These calculated values have been blurred a little, so none is exact

We ran approximate HSE06 on a single F atom replacing O as a nearest neighbour of a vacant Al site in corundum (Al2O3) and found that its (0/-1) level measured from the valence band maximum is 1.97 eV.

When the first-neighbour pair formed by interstitial H and a single Y atom replacing Al in wurtzite AlN is calculated with approximate HSE06, the transition level for +1/-1 relative to the VBM is 3.67 eV.

We ran approximate HSE06 on the Si-on-Ga substitution paired with one Cu atom in place of a host Ga atom at nearest-neighbour distance in zinc-blende GaAs (remark: at or just beyond a band edge in HSE06) and found that its transition level above valence band (+1/0) is -0.02 eV.

We ran approximate HSE06 on Al on the Hf site paired with a F_i interstitial in monoclinic HfO2 [P21/c] (remark: Al_Hf–F_i(0) can rearrange into a lower defect; Al_Hf–F_i can rearrange into a lower defect) and found that its thermodynamic charge transition level (0/-2) from the valence band is 2.43 eV.

When Ga at a Hf site next to a N_O substitution in Hf0.5Zr0.5O2 in hafnia's polar orthorhombic form, with Hf and Zr in alternate (001) planes is calculated with approximate HSE06 (remark: Ga_Hf–N_O(+4) has rearranged away from the named sites), the ε(+4/+3) referenced to the valence band edge is 1.27 eV.

We ran approximate HSE06 on substitutional N on the O site and the N-on-O substitution side by side in bixbyite Y2O3 and found that its +2/+1 level, VBM-referenced is 3.26 eV.

When B at a site normally held by C directly beside the C monovacancy in 3C-SiC is calculated with approximate HSE06, the 0/-1 thermodynamic level (from VBM) is 2.29 eV.

When O on N's site next to interstitial H in α-GaN is calculated with approximate HSE06, the ε(+2/0) referenced to the valence band edge is 2.01 eV.

We ran approximate HSE06 on S at a site normally held by Si adjacent to substitutional As on the Si site in silicon and found that its thermodynamic +1/0 level above the valence band is 0.93 eV.

We ran approximate HSE06 on B on N's site in h-BN [P63/mmc] (remark: B_N(+1) may not be converged) and found that its transition level above valence band (+1/0) is 1.03 eV.

We ran approximate HSE06 on a nearest-neighbor pair of N at an O site and substitutional F on the O sublattice in α-quartz SiO2 (remark: F_O–N_O(+1) has rearranged away from the named sites; F_O–N_O(0) has rearranged away from the named sites) and found that its transition level above valence band (+1/0) is 0.98 eV.

We ran approximate HSE06 on a germanium atom occupying a silicon site next to silicon substituting for nitrogen in β-Si3N4 (remark: Ge_Si–Si_N can rearrange into a lower defect) and found that its transition level above valence band (+3/+2) is 0.74 eV.

When Ge on In's site next to Mo on In's site in bixbyite In2O3 is calculated with approximate HSE06, the transition level above valence band (+4/+3) is 1.24 eV.